These calculated values have been blurred a little, so none is exact.

For the solute-vacancy binding energy (positive = attractive) for diffusion of niobium-site palladium via niobium vacancies in columbium (Nb) (Im-3m, No. 229, bcc), the approximate r²SCAN value is 0.23 eV.
The approximate r²SCAN result for the solute-vacancy binding energy (positive = attractive) of Ni migration by the vacancy mechanism in Rh (Fm-3m, fcc, on Rh's site, paired with a vacancy of Rh) is -0.05 eV.
At the approximate r²SCAN level, the solute-vacancy binding energy (positive = attractive) for Mo migration by the vacancy mechanism in Rh (Fm-3m, fcc, on Rh's site, paired with a vacancy of Rh) is -0.05 eV.
Note that the approximate r²SCAN solute-vacancy binding energy (positive = attractive) for Au migration by the vacancy mechanism in Ti (P63/mmc, hcp, on Ti's site, paired with a vacancy of Ti) is about 0.14 eV.
The approximate r²SCAN solute-vacancy binding energy (positive = attractive) for Pd migration by the vacancy mechanism in W (Im-3m, bcc, on W's site, paired with a vacancy of W) is about 0.64 eV.
If you need the solute-vacancy binding energy (positive = attractive) for diffusion of tantalum-site molybdenum via tantalum vacancies in elemental tantalum (Ta) (Im-3m, No. 229, bcc), approximate r²SCAN gives about 0.13 eV.
Q: What is the approximate r²SCAN solute-vacancy binding energy (positive = attractive) for Nb migration by the vacancy mechanism in Au (Fm-3m, fcc, on Au's site, paired with a vacancy of Au)? A: 0.1 eV.
The approximate r²SCAN prediction for the solute-vacancy binding energy (positive = attractive) of Sn migration by the vacancy mechanism in Au (Fm-3m, fcc, on Au's site, paired with a vacancy of Au) is about 0.21 eV.
Using approximate r²SCAN, we find that the solute-vacancy binding energy (positive = attractive) for diffusion of tungsten-site palladium via tungsten vacancies in wolfram (W) (Im-3m, No. 229, bcc) is 0.70 eV.
Estimated solute-vacancy binding energy (positive = attractive) for Ge migration by the vacancy mechanism in Rh (Fm-3m, fcc, on Rh's site, paired with a vacancy of Rh) (approximate r²SCAN): 0.2 eV.
The solute-vacancy binding energy (positive = attractive) for Pt migration by the vacancy mechanism in Cu (Fm-3m, fcc, on Cu's site, paired with a vacancy of Cu), according to approximate r²SCAN, is about 0.0 eV.
Approximate r²SCAN puts the solute-vacancy binding energy (positive = attractive) for diffusion of copper-site manganese via copper vacancies in copper (Cu) (Fm-3m, No. 225, fcc) at 0.0 eV.
For the solute-vacancy binding energy (positive = attractive) for diffusion of rhodium-site ruthenium via rhodium vacancies in elemental rhodium (Rh) (Fm-3m, No. 225, fcc), the approximate r²SCAN value is about 0.00 eV.
Going by approximate r²SCAN, the solute-vacancy binding energy (positive = attractive) for diffusion of tantalum-site ruthenium via tantalum vacancies in elemental tantalum (Ta) (Im-3m, No. 229, bcc) should be 0.2 eV.
